Surrogate-model predictions

alpha-quartz SiO2 (space group P3221), substitutional antimony on the silicon sublattice next to interstitial sodium; surrogate HSE06 (remark: shallow levels aren't counted); ε(+2/+1) above the valence band maximum: 3.35 eV
ZB GaAs, Ba on Ga's site next to Cu on Ga's site; ML-estimated HSE06 (remark: shallow levels aren't counted); E(-2/-3) − E_VBM: 1.01 eV
A-La2O3, nearest-neighbour configuration of a vacancy left by a missing La atom and the C_La substitutional defect; ML-HSE06; neutral-state association energy: 4.49 eV
diamond cubic Si (space group Fd-3m), Li interstitial with the Sb_Si substitutional defect as its nearest neighbour; surrogate HSE06; binding energy (positive if they attract) (Sb_Si(+1) + Li_i(+1) → Sb_Si–Li_i(+2)): -0.4 eV
rutile TiO2, Fe(Ti) diffusing via V(Ti) carrying total charge 0; surrogate r2SCAN; migration barrier: 2.08 eV
bulk 2H-MoS2, Li in place of one Mo atom paired with P at a S site; ML-HSE06; binding energy in the neutral charge state: 1.43 eV
wurtzite AlN (space group P63mc), tungsten at an aluminum site next to a Li_i interstitial; ML-predicted HSE06 (remark: shallow levels aren't counted); E_C − ε(+2/+1): 2.4 eV
cubic BAs (space group F-43m), S_As-W_B complex; estimated HSE06 (remark: shallow levels aren't counted); energy of the +2/+1 transition below the conduction band bottom: 1.08 eV